Gd2Mo4O15 (space group P21/c, no. 14) / ML-r2SCAN, with HSE06's ε∞ / static dielectric constant κ: 9
La4PdO8 (space group Cmmm, no. 65) / ML-r2SCAN+U / static dielectric constant κ: 21
ZnPdPt2O6 (space group Cmmm, no. 65) / ML-r²SCAN / static dielectric constant κ: 14
Sc6SnPd2O15 (space group Cmc21) / ML-r2SCAN+U, with HSE06's ε∞ / static dielectric constant κ: 18
B1 KH / ML-r2SCAN and r2SCAN+rVV10 / static dielectric constant κ: 6.4
LiSr2IO6 (space group C2/m, no. 12) / ML-r2SCANh / static dielectric constant κ: 15
InGeSiSb (space group Cc) / ML-r2SCAN+rVV10 / static dielectric constant κ: 18
Na3Sc(BS3)2 (space group P21/c, no. 14) / ML-r²SCAN / static dielectric constant κ: 11
InAl7Te16O44 (space group P1, no. 1) / ML-r2SCAN+U and HSE06 / static dielectric constant κ: 16
ZnCoSiS4 (space group Cmcm, no. 63) / ML-r2SCAN+U and HSE06 / static dielectric constant κ: 9
ZnAlAsTe (space group R3m, no. 160) / ML-r2SCAN+rVV10 / static dielectric constant κ: 10
Sb2S (space group C2, no. 5) / ML-r2SCAN and r2SCAN+rVV10 / static dielectric constant κ: 25
Ba24Zr5WO36 (space group P-3, no. 147) / ML-PBEsol+U / static dielectric constant κ: 25
CoTiSbO6 (space group Cmm2, no. 35) / ML-r²SCAN / static dielectric constant κ: 30
SrZrF6 (space group Cmcm, no. 63) / ML-r²SCAN / static dielectric constant κ: 10
GaWZrO6 (space group Pc) / ML-r2SCAN+U and HSE06 / static dielectric constant κ: 31